# Surrogate-model predictions for materials that may not exist

| compound | space group | case | method | remark | result |
|---|---|---|---|---|---|
| Ti<sub>6</sub>C<sub>3</sub>N | R3 | C and N on each other's sites, charge: 0 | ML-r2SCAN | - | antisite pair formation energy (nearby sites) -0.16 eV |
| CuLaBaSe<sub>2</sub>S | Cmcm | - | ML-r2SCAN+rVV10 | - | shear modulus of elasticity 27.6 GPa |
| amorphous silicon boron phosphorus oxide (B/(Si+B+P) = 0.35, P/(Si+B+P) = 0.17) | - | - | ML-r2SCAN+rVV10 | a learned potential made the glass | elastic modulus 47.3 GPa |
| monolayer GaSe on NiTe2 | - | - | ML-r2SCAN+rVV10 | - | unrelaxed work of separation W<sub>sep</sub> 0.26 J/m² |
| TiSO<sub>4</sub>·H<sub>2</sub>O | C2/c | - | ML-HSE06 | - | predicted bandgap energy 3.97 eV |
| a-SiTaAlON (19 at.% Si, 8.3 at.% Ta, 7.3 at.% Al, 56.9 at.% O and 8.5 at.% N) | - | - | ML-r2SCAN with HSE06's shift | a learned potential made the glass; this method failed a lab check | predicted Tauc gap energy E<sub>T</sub> 4.46 eV |
| Ta<sub>2</sub>La<sub>2</sub>MgN<sub>6</sub> | I4/mmm | (001) facet | ML-r2SCAN | - | VBM depth below vacuum 3.28 eV |
| Ni(111) on TaC(001) (rock salt structure) | - | - | ML-r2SCAN+rVV10 | this method failed a lab check | ideal work of separation (W<sub>sep</sub>) 3.42 J/m² |
| hexagonal CdS (11-20) on an InGaN<sub>2</sub> (100) [wurtzite (11-20)] substrate | - | - | ML-r2SCAN+rVV10 with HSE06 band edges | - | barrier height for holes going from the film to the substrate -0.28 eV |
| interface of β-(Al<sub>0.625</sub>Ga<sub>0.375</sub>)<sub>2</sub>O<sub>3</sub> with β-Al<sub>0.75</sub>In<sub>0.5</sub>Ga<sub>0.75</sub>O<sub>3</sub> (substrate: β-Al<sub>1.5</sub>Ga<sub>0.5</sub>O<sub>3</sub>(010)) | - | - | an ML model of a dielectric-dependent hybrid + SOC | this method failed a lab check | barrier height for holes going from the first layer to the second layer -0.22 eV |
| P63/mmc Cd(0001) on Pnma GdGaO3(100) | - | - | ML-r2SCAN+rVV10 with HSE06 band edges | this method failed a lab check; 4f levels left out | electron barrier height 1.71 eV |
| LaSbO<sub>4</sub> | I4<sub>1</sub>/a | - | ML-r2SCAN, quasi-harmonic to first order | - | r2SCAN-calculated average linear thermal expansivity at T = 300 K 5.9 ×10⁻⁶ K⁻¹ |
| Ir | P63/mmc | dilute Nb solute | ML-r2SCAN | - | solution energy relative to the elemental solute -2.20 eV |
| Pd8Ge | I4/mmm | - | ML-r2SCAN | - | shear modulus of elasticity 37.6 GPa |
| film of LiCl (100) on CoGa<sub>3</sub> (111) | - | - | ML-r2SCAN+rVV10 | this method failed a lab check | separation work 0.31 J/m² |
| MoRbKS<sub>2</sub>O<sub>2</sub> | P1 | - | ML-HSE06 | - | predicted bandgap energy 3.22 eV |
| film of CuSe<sub>2</sub> (010) on CaMgC<sub>2</sub>O<sub>6</sub> (21-34) | - | - | ML-r2SCAN+rVV10 | this method failed a lab check | separation work 0.30 J/m² |
| a-Sb–Te–Se (8 at.% Sb, 58 at.% Te and 34 at.% Se) | - | - | ML-r2SCAN with HSE06's shift | a learned potential made the glass; this method failed a lab check | predicted Tauc gap energy E<sub>T</sub> 0.62 eV |
| CoGeTe | Pbca | (010) surface, from the bulk band edges | ML-HSE06 | - | VBM depth below vacuum 5.25 eV |
| CuYOS | P4/nmm | F<sub>O</sub> | ML-HSE06 | further charges may be stable | E(+/0) - E<sub>VBM</sub> 2.75 eV |
| Sr3CaSi2S8 | C2/c | (310) surface | ML-r2SCAN | - | VBM depth below vacuum 5.26 eV |
| HgCu<sub>2</sub>Ca<sub>3</sub>Te<sub>6</sub> | P6<sub>3</sub>/m | - | ML-r2SCAN+rVV10 | - | shear modulus of elasticity 12.0 GPa |
| β-Al1.5In0.5O3/β-AlIn0.25Ga0.75O3 on β-In2O3(001) | - | - | an ML model of a dielectric-dependent hybrid + SOC | this method failed a lab check | barrier height for holes going from the first layer to the second layer -0.15 eV |
| TiTaRhPt | I-4m2 | - | ML-r2SCAN | - | formation energy from the elements -0.73 eV/atom |